Surrogate-model predictions

{"formula": "beta-Si3N4", "case": "O_N-S_N pair", "xc": "ML-predicted HSE06", "defect-pair binding energy for O_N(-1) + S_N(-1) → O_N–S_N(-2) [eV]": 1.29}
{"formula": "θ-Al2O3", "case": "complex of an extra Na atom between lattice sites and the Lu-on-Al substitution at nearest-neighbour separation", "xc": "estimated HSE06", "binding energy for Lu_Al(0) + Na_i(+1) → Lu_Al–Na_i(+1) [eV]": 0.15}
{"formula": "InGaZnO4", "sg": "P2/m", "case": "nearest-neighbour configuration of the Re-on-In substitution and Be occupying one In site, an ordered alloy", "xc": "ML-predicted HSE06", "binding energy of the neutral pair [eV]": 2.65}
{"formula": "anatase TiO2", "case": "Fe_Ti substitutional defect as a nearest neighbour of Ge on the Ti sublattice", "xc": "estimated HSE06", "complex binding energy with E_F at mid-gap [eV]": 0.02}
{"formula": "zinc-blende GaP", "sg": "F-43m", "case": "extra F atom between lattice sites and O at an interstitial site side by side", "xc": "surrogate HSE06", "binding energy for F_i(-1) + O_i(0) → F_i–O_i(-1) [eV]": 0.46}
{"formula": "wurtzite GaN", "case": "Fe_Ga substitution paired with Hf in place of one Ga atom", "xc": "estimated HSE06", "complex binding energy for total charge 0 [eV]": 0.7}
{"formula": "wurtzite AlN", "sg": "P63mc", "case": "sodium substituting for aluminum beside lithium in place of one aluminum atom", "xc": "surrogate HSE06", "remark": "shallow levels aren't counted", "transition level below conduction band (+1/0) [eV]": 5.17}
{"formula": "α-quartz GeO2", "sg": "P3121", "case": "substitutional Hf on the Ge site with interstitial Mn as its nearest neighbour", "xc": "estimated HSE06", "remark": "shallow levels aren't counted", "CBM-referenced depth of ε(0/-1) [eV]": 0.43}
{"formula": "C", "sg": "Fd-3m", "case": "Al hopping via vacancies, diamond-cubic, on C's site, paired with a vacancy of C, charge 0", "xc": "ML-predicted r2SCAN", "kinetic barrier to long-range diffusion [eV]": 8.39}
{"formula": "SiC", "sg": "P63mc", "case": "Hf hopping via vacancies, 4H, on Si's site, paired with a vacancy of Si, charge 0", "xc": "ML-r2SCAN", "energy barrier for diffusion (excluding formation) [eV]": 5.26}
{"formula": "zircon, ZrSiO4", "case": "nearest-neighbour pair of the V_Si defect and Li at a site normally held by Si", "xc": "ML-predicted HSE06", "energy gain upon Li_Si(-1) + v_Si(0) → Li_Si–v_Si(-1) [eV]": 1.71}
{"formula": "monoclinic ZrO2", "case": "Li at a Zr site beside an Al atom occupying a Zr site", "xc": "surrogate HSE06", "remark": "shallow levels aren't counted", "transition level above valence band (0/-1) [eV]": 1.2}
{"formula": "zinc-blende GaAs", "sg": "F-43m", "case": "nearest-neighbour pair of F substituting for As and one Br atom in place of a host As atom", "xc": "surrogate HSE06", "remark": "shallow levels aren't counted", "energy of the +4/+2 transition above the valence band top [eV]": 0.05}
{"formula": "α-quartz SiO2", "case": "Y at a Si site beside a P_Si substitution", "xc": "ML-HSE06", "remark": "shallow levels aren't counted", "E(+1/0) − E_VBM [eV]": 1.15}
{"formula": "MgO", "sg": "Fm-3m", "case": "F_i-Na_i pair", "xc": "ML-predicted HSE06", "remark": "shallow levels aren't counted", "thermodynamic charge transition level (+2/+1) from the valence band [eV]": 0.26}
{"formula": "silicon", "case": "Bi_Si-Li_i complex", "xc": "ML-estimated HSE06", "remark": "shallow levels aren't counted", "location of ε(+2/+1) above the valence band edge [eV]": 0.78}
{"formula": "CdTe", "sg": "F-43m", "case": "interstitial Ru atom [0], zinc-blende", "xc": "ML-predicted r2SCAN", "kinetic barrier to long-range diffusion [eV]": 0.77}
{"formula": "tetragonal rutile SnO2", "case": "La on Sn's site next to a vacancy of O", "xc": "surrogate HSE06", "reaction energy gain for La_Sn(-1) + v_O(+2) → La_Sn–v_O(+1) [eV]": 1.5}
{"formula": "monoclinic HfO2", "case": "single N atom replacing O next to the Cr interstitial", "xc": "surrogate HSE06", "remark": "shallow levels aren't counted", "ε(+1/0) referenced to the valence band edge [eV]": 3.43}
{"formula": "cubic BAs", "sg": "F-43m", "case": "W_B-Be_i complex", "xc": "ML-predicted HSE06", "remark": "shallow levels aren't counted", "+2/+1 ionization level above the VBM [eV]": 0.63}
{"formula": "HfZrO4", "sg": "Pc", "case": "Mg substituting for Hf with a single Ta atom replacing Zr as its nearest neighbour, an ordered alloy", "xc": "ML-HSE06", "remark": "shallow levels aren't counted", "energy of the -1/-2 transition below the conduction band bottom [eV]": 0.51}
{"formula": "wurtzite ZnO", "case": "Ge on Zn's site next to interstitial Zn", "xc": "ML-predicted HSE06", "remark": "shallow levels aren't counted", "(+2/+1) level measured from the valence band maximum [eV]": 2.24}
{"formula": "germanium", "case": "Bi on Ge's site next to F on Ge's site", "xc": "ML-predicted HSE06", "binding energy for E_F pinned at mid-gap [eV]": 1.23}
{"formula": "bixbyite Sc2O3", "case": "complex of a Cl_i interstitial and a Cl_i interstitial", "xc": "estimated HSE06", "binding energy, neutral complex from neutral partners [eV]": 0.78}